Machine-learning estimates, not calculations

- Fm-3m Co2MnSi(110) on Fm-3m NbN(100): ML-r2SCAN+rVV10 work of separation per unit area 2.65 J/m²
- C40 NbGe₂(0001)/γ′-Cu₃Al(100) stack: ML-r2SCAN+rVV10 work of separation per unit area 2.97 J/m²
- P21/c MoO2(010) on I4/mcm Hf2Ge(112): ML-r2SCAN+rVV10 work of separation per unit area 3.3 J/m²
- hexagonal MgB₂(0001)/scheelite CaWO₄(001) stack: ML-r2SCAN+rVV10 (remark: this method failed a lab check: work of separation) work of separation per unit area 0.69 J/m²
- tetragonal WO₃(001)/tetragonal BiOBr(001) stack: ML-r2SCAN+rVV10 work of separation per unit area 0.26 J/m²
- hexagonal Ti(101̄0)/tetragonal CoPt(100) stack: ML-r2SCAN+rVV10 work of separation per unit area 5.66 J/m²
- P6/mmm YbSi2(10-11) on Cc Cu2SiSe3(010): ML-r2SCAN+rVV10 (remark: this method failed a lab check: work of separation) work of separation per unit area 1.2 J/m²
- cubic VN(100)/monoclinic CuAl(001) stack: ML-r2SCAN+rVV10 work of separation per unit area 2.22 J/m²